Estimated by a model fitted to DFT

| formula | theory | remark | interfacial work of separation [J/m2] |
|---|---|---|---|
| cubic LaZn (100)/tetragonal BaTe2 (100) interface | ML-r²SCAN+rVV10 | this method failed a lab check: work of separation | 2.25 |
| P4/nmm ZrSiSe(001) on Pnma Sb2Se3(101) | ML-r²SCAN+rVV10 | this method failed a lab check: work of separation | 0.21 |
| rhombohedral RbHoSe2 (0001)/β-YSF (0001) interface | ML-r²SCAN+rVV10 | - | 0.82 |
| Fm-3m CoSi2(111) on Pbcm TlF(100) | ML-r²SCAN+rVV10 | this method failed a lab check: work of separation | 0.55 |
| hexagonal NiSb (10-11)/cubic FeRh (111) interface | ML-r²SCAN+rVV10 | - | 3.64 |
| bcc W (110)/rhombohedral B6As (01-12) interface | ML-r²SCAN+rVV10 | this method failed a lab check: work of separation | 3.93 |
| hexagonal LiPd (10-11)/CaCu5-type YCo5 (10-10) interface | ML-r²SCAN+rVV10 | - | 2.93 |
| cubic Rb2SnCl6 (100)/cubic SrO (100) interface | ML-r²SCAN+rVV10 | - | 0.24 |